At the ML-r²SCAN+rVV10 level, monoclinic Rh2Sr3As4 (space group P21/c, #14) shows a shear elastic modulus of 34.0 GPa.
According to ML-r²SCAN+U, the (201) tetragonal TaV3O4(PO4)4 surface (space group P4, #75) (from the bulk band edges) has a VBM depth below vacuum of 8.81 eV.
At the ML-r2SCAN level, cubic Ag3NbSe4 (space group P-43m, #215) shows a static relative permittivity of 5.69.
At the ML-r²SCAN+rVV10 level, orthorhombic RbZnNpTe3 (space group Cmcm, #63) shows a predicted band gap of 0.85 eV.
At the ML-r²SCAN+rVV10 with HSE06 band edges level, h-BN monolayer supported on RuAl(110) (remark: this method failed a lab check) shows an n-type barrier height of 3.05 eV.
According to ML-r2SCAN, a CuGa2 contact on ZnS(110) has an interface energy of 0.68 J/m2.
At the ML-r2SCAN level, a V_Ge^× center in orthorhombic ordered GaGeTe0.5Se0.5 (space group Cmce, #64) (germanium-rich environment) shows a formation energy E_f of 1.93 eV.
At the ML-r2SCAN level, tetragonal Mg5IrAg4 (space group P4/mmm, #123) shows an enthalpy of formation of -0.24 eV/atom.
According to ML-r²SCAN with HSE06 band edges, a Se_i center in rhombohedral ordered Ga0.5Al0.5As (space group R3m, #160) (at the defect's most favorable μ limit) (remark: further charges may be stable) has a defect formation energy at mid-gap of 3.29 eV.
According to ML-HSE06, Sr2Eu2Sn2O (space group C2/m) has a predicted band gap of 0.00 eV.
According to an ML model of a dielectric-dependent hybrid + SOC, the BaSnO3/Ba0.5Sr0.5ZrO3 interface, coherently strained to (001)-oriented BaSnO3 (remark: this method failed a lab check) has a CBM of Ba0.5Sr0.5ZrO3 relative to BaSnO3 of 2.60 eV.
According to ML-r2SCAN, triclinic YV15C8 (space group P1, #1) has a shear elastic modulus of 111 GPa.
At the ML-r2SCAN level, the Al2O3–largely disordered SrTa interface (remark: a learned potential made the glass) shows a rigid work of separation of 3.24 J/m2.
At the ML-r²SCAN with hybrid band edges level, the interface between Ta0.8Sr0.2O2.2 and Ge (remark: a learned potential made the glass; this method failed a lab check) shows a conduction band offset (CBO, Ta0.8Sr0.2O2.2 relative to Ge) of 1.92 eV.
According to ML-r2SCAN, tetragonal Fe12Pd4N3 (space group P4/mmm, #123) has an ωp of 3.05 eV.
According to ML-r²SCAN+rVV10, a V_Te^× center in monoclinic CsTlCdTe3 (space group Cc, #9) (tellurium-rich environment) has a formation energy E_f of 1.09 eV.